At the ML-HSE level, amorphous SiO2–Ta2O5 (98.5 mol% SiO2, 1.5 mol% Ta2O5) (remark: a learned potential made the glass) shows a predicted electronic band gap taking tail states into account of 6.26 eV. At the ML-r2SCAN+rVV10 level, β-TeO3 (11-20) on top of chalcopyrite AgGaTe2 (110) (remark: this method failed a lab check) shows an ideal work of separation (W_sep) of 1.65 J m-2. According to ML-r²SCAN, Sc2V3B12Ir [R3m] has a predicted band gap of 0.00 eV. According to ML-GGA-PBEsol, orthorhombic lanthanum iridium germanide La3Ir4Ge4 [Immm] has a bulk modulus B of 141 GPa. According to ML-r2SCAN+rVV10, monolayer PtSe2 on CoSi2(111) has a work of separation without relaxation of 0.71 J m-2. At the ML-r²SCAN level, Ca2Co5Si4 [Fmmm] shows a formation energy per atom of -0.41 eV per atom. At the ML-DFT-LDA level, the (30-31) surface of NdCo4B [P6/mmm] shows a workfunction of 4.02 eV. At the ML-HSE level, triclinic MgCuMoWCl4O6 [P-1] shows an ion-clamped dielectric constant of 3.56. At the ML-r²SCAN level, platinum in tungsten at 700 K shows a grain boundary segregation free energy of -1.73 eV. At the ML-r²SCAN level, orthorhombic Na3MoO3N [Pmn21] shows a static dielectric constant κ of 5.26. At the ML model of a dielectric-dependent hybrid with spin–orbit coupling level, the β-Al0.25In0.25Ga1.5O3/β-Ga1.25Al0.75O3 heterojunction on a (010) β-Al1.5In0.5O3 substrate (remark: this method failed a lab check) shows a conduction-band offset (β-Al0.75Ga1.25O3 minus β-Al0.25In0.25Ga1.5O3) of 0.80 eV. According to ML-r2SCAN+U+rVV10, tetragonal cesium lead fluoride CsPb4F9 [I41/a] (absolute temperature 300 K) has a phonon thermal conductivity of the isotopically pure crystal of 0.84 W/(m K). At the ML-r2SCAN+U+rVV10 level, BiAsS3 [C2/m] shows a modulus of rigidity of 14.5 GPa. According to ML-r²SCAN, the (111) face of orthorhombic intermetallic YZn [Cmcm] has a workfunction of 3.47 eV. According to ML-r2SCAN with hybrid band edges, the interface between a-Y0.8Ti0.2O1.6 and InAlAs2 (remark: a learned potential made the glass; this method failed a lab check) has a conduction band offset (Y0.8Ti0.2O1.6 relative to InAlAs2) of 1.62 eV. According to ML-r²SCAN, the (211) face of orthorhombic intermetallic LiDy2Ni2 [Immm] has a workfunction of 3.13 eV. According to ML-HSE, orthorhombic Hf15Ti5Ga24Fe8Ge12 [Fmm2] has a predicted band gap of 0.00 eV. According to ML-r2SCAN with HSE06 band edges, Cu2As on ZnS(110) (remark: this method failed a lab check) has an n-type Schottky barrier height of 1.66 eV. According to ML-r2SCAN+rVV10, monoclinic In4Ni3GeS10 [Cc] has a predicted band gap of 0.34 eV. At the ML-HSE06 with spin–orbit coupling level, In0.1875Al0.1875Ga0.625As/AlAs0.125P0.875 on Ge(110) (remark: this method failed a lab check) shows a valence-band offset (In0.1875Al0.1875Ga0.625As minus AlAs0.125P0.875) of 0.87 eV. At the ML-r2SCAN+rVV10 level, a film of Na (110) on CuAlO2 (01−12) (remark: this method failed a lab check) shows a separation work of 0.70 J m-2. At the ML-r2SCAN+rVV10 level, amorphous SiO2–SrO–B2O3–Al2O3 (86 mol% SiO2, 10.4 mol% SrO, 2.1 mol% B2O3, 1.6 mol% Al2O3) (remark: a learned potential made the glass) shows a Young's modulus E of 62 GPa. According to ML-r2SCAN with HSE06 band edges, Nb3In on Ge(110) (remark: this method failed a lab check) has an n-type Schottky barrier height of 0.51 eV. According to ML-r²SCAN, the Ir–Y antisite pair in cubic yttrium iridium hydride Y3Ir3H11 [Pn-3] (charge: 0) has a site-exchange energy for two neighboring atoms of 5.52 eV.